# A fitted model's guesses for possibly hypothetical materials (not calculations)

ML-DFT-r2SCAN predicts that scandium zirconate (Sc4Zr3O12) (P-1, no. 2) has an electron Frohlich coupling of 4.9.

ML-DFT-r2SCAN predicts that LaPt2Zn4 (P4_2/mnm, no. 136) has an absorption of a small sphere in water (700 to 1350 nm) of 5.31 μm²/μm³.